YPd3 in I4/mmm by ML-r2SCAN meta-GGA => bulk modulus B0 137 GPa
In4Sn10Ge2Au7 in C2/m by ML-r2SCAN meta-GGA => bulk modulus B0 67 GPa
Mo4WNb in C2/m by ML-r2SCAN meta-GGA => bulk modulus B0 266 GPa
BaPdSc2O6 in C2/m by ML-r2SCAN meta-GGA => bulk modulus B0 102 GPa
SiCr2CS2 in P-3m1 by ML-DFT (PBEsol) => bulk modulus B0 89 GPa
Mg11C2N10 in P42/mnm by ML-r2SCAN meta-GGA => bulk modulus B0 104 GPa
GaMoTi2 in Fm-3m by ML-r2SCAN meta-GGA => bulk modulus B0 163 GPa
Zn7AlGe7Sb in Fd-3m by ML-r2SCAN meta-GGA => bulk modulus B0 67 GPa
ScCeLaPN5 in Fmmm by ML-r2SCAN meta-GGA => bulk modulus B0 183 GPa
Au2Pt3Ba3 in Pm-3m by ML-r2SCAN meta-GGA => bulk modulus B0 63 GPa
RuZn3O5 in Pmma by ML-r2SCAN+U => bulk modulus B0 173 GPa
Mg4RbAs3 in Pm by ML-r2SCAN meta-GGA => bulk modulus B0 36.9 GPa